The numbers that follow are not calculations or measurements: all are machine-learned estimates of what the specified method would give. Some random noise has been added.

The ML-predicted r2SCAN result for the interface segregation energy of an extra vanadium atom between lattice sites at the interface of Ge(110) with an overlayer of TiNi2Ga (remark: an idealized interface) is -2.4 eV.
As for Y substituting for Si and substitutional F on the Si site on neighbouring sites in SiGe, ordered as zinc blende (the real alloy is random) (remark: all defects neutral), the pairwise binding energy with ML-predicted HSE06 comes out at 2.8 eV.
Note on RuAl(110) on Al2O3(100) (β-gallia structure) with B at a dose of 6.1e14 cm^-2 between them (remark: not checked against measurements): interfacial work of separation with ML-predicted r2SCAN is 0.23 J/m².
For the defect in Ge made by adding interstitial Ta to the vacancy-centred SeV cluster, the ML-predicted HSE06 interstitial binding energy (relative to the existing neutral cluster and a distant neutral interstitial, positive if bound) is 3.0 eV.
